Values estimated by a neural network for known or invented materials (not simulated directly):

[ML-HSE06] Ni3Fe3Mn2Se12 (R-3m): estimated band gap = 0.00 eV
[ML-HSE06] Bi5CuRb2Cs4O11 (P-3m1): estimated band gap = 2.78 eV
[ML-HSE06] Ba2Cu2RuF12 (P-1): estimated band gap = 2.56 eV
[ML-HSE06] Cu2Pd2Zr2HfS4 (Pm): estimated band gap = 0.00 eV
[ML-HSE06] Nb2SrO6 (Fm-3m): estimated band gap = 2.78 eV
[ML-HSE06] C12H12FAgO3 (C2): estimated band gap = 4.24 eV
[ML-HSE06] Mg2InAlO5 (Cmcm): estimated band gap = 4.45 eV
[ML-HSE06] K3Tl3PdO8 (R-3m): estimated band gap = 2.37 eV